These calculated values have been blurred a little, so none is exact.

Going by approximate r²SCAN (VASP, unrelaxed, k points: 4), the change in n-type Schottky barrier height for silicon contacted by amorphous Ni0.50Si0.50 (sample 4) with Se in place of Si at site 2 of plane 2 (4 neighboring Si atoms) should be about -0.71 eV.
[approximate HSE] The pairing energy (positive means attraction) for neutral pair from neutral constituents for Ga on Hf's site next to W on Hf's site in HfZrO4 (Pc, an ordered alloy) (remark: a level of Ga_Hf–W_Hf may be missing) is 3.10 eV.
Question: For Sn substituting for Ga or In at the In0.25Ga0.75As/GaAs(001) interface (0.78 × 10¹⁴ atoms per square centimeter), what is the bulk-to-interface segregation energy ΔE_seg (In0.25Ga0.75As bulk reference) in approximate r²SCAN? Answer: about 0.10 eV.
The pairing energy (positive means attraction) for (Zn_Si–V_Si)^{2-} from Zn_Si^{2-} + V_Si^{0} for the zinc–vacancy pair (Zn_Si–V_Si) in diamond cubic elemental silicon, according to approximate r²SCAN, is 1.73 eV.
The approximate HSE functional places the ΔEm for 3D migration for Y migration by the vacancy mechanism in GaP (F-43m, zinc-blende, on Ga's site, paired with a vacancy of Ga, charge -3) at 2.47 eV.
Applied to the phosphorus–vacancy complex (P_Si–V_C) in 4H-carborundum, approximate r²SCAN gives the lowest total energy found for defects 3.61 Å apart minus that of the nearest pair in the +1 charge state as about 1.1 eV.
For antimony replacing silicon at site 10, surrounded by 6 Ti, 1 Ge and 1 Si, in an amorphous Ti0.33(Si,Ge)0.67 film contacting Si0.5Ge0.5 (sample 1), the approximate r²SCAN (VASP, relaxed) segregation energy E_seg from the bulk is -0.50 eV.
Method: approximate r²SCAN; property: bulk-to-interface segregation energy ΔE_seg (GaN bulk reference); structure: Fe substituting for Al or Ga at the AlN/GaN(0001) interface (2.85 × 10¹⁴ atoms per square centimeter); value: -0.09 eV.
For reference, the approximate r²SCAN lowest total energy found for defects 5.45 Å apart minus that of the nearest pair in the +2 charge state for the sulfur–sulfur complex (S_P–S_P) in zinc-blende gallium monophosphide (F-43m) is -0.1 eV.
What does approximate r²SCAN give for the pairing energy (positive means attraction) for (V_Al–V_N)^{2-} from V_Al^{3-} + V_N^{1+} of an aluminum–nitrogen divacancy (V_Al–V_N) in 2H-aluminium nitride (remark: v_Al can rearrange into a lower defect)? about 3.88 eV.
For AlAs/In0.5625Al0.4375As0.75P0.25 on In0.1875Ga0.8125As(001), we find the approximate HSE06 + SOC ΔEv (AlAs relative to In0.5625Al0.4375As0.75P0.25) to be -0.29 eV.
